Crystal, Space group, Case, Method, Remark, Result
C16H16BrNO2, P-1, "neutral O vacancy, O-rich", ML-r²SCAN+rVV10, -, E_f 2.60 eV
SnRu₂La₂, No. 127, "pair of Ru_Sn and Sn_Ru antisite defects, charge: 0", ML-r2SCAN, -, total energy change on exchanging the positions of two nearby atoms 1.45 eV
Nb₂Mg₂RaBaO₁₁, No. 147, "Mg_Nb center, at the chemical potential limit most favorable to the defect", ML-r²SCAN with HSE06 band edges, further charges may be stable, ΔH_f (E_F = E_VBM + E_g/2) 1.80 eV
Pd₅Ca₆Sr₁₃, No. 8, -, ML-r2SCAN, -, K_0 17.4 GPa
β-AlGaO3/β-In0.5Ga1.5O3 on β-AlIn0.25Ga0.75O3(−201), -, -, an ML model of a dielectric-dependent hybrid with spin–orbit coupling, this method failed a lab check, valence band step from the second layer to the first layer -0.52 eV
Ag(111) on NbC(110) (rock salt structure), -, -, ML-r²SCAN+rVV10, this method failed a lab check, interfacial cleavage energy 2.45 J/m2
Ce₂LaRb₃Se₆, No. 4, -, ML-r²SCAN and r²SCAN+rVV10, -, static ε_r 11.4
C₆H₉O₉P₃, No. 2, -, "ML-r²SCAN, averaged at 300 K, over all directions", -, avg. m_h* 7.0 m_e
BeIF, No. 12, -, ML-r²SCAN+rVV10, -, hole effective mass 1.12 m_e
indium orthotantalate, No. 109, vanadium-for-In substitution, ML-r²SCAN+rVV10 with HSE06 band edges, further charges may be stable, acceptor ionization energy (0/−) 3.82 eV
CaPb₃/Si(110), -, -, ML-r2SCAN, -, interface energy 0.65 J/m2
amorphous Ge40Sb7S53, -, -, ML-r2SCAN, a learned potential made the glass, low-frequency dielectric constant 16.3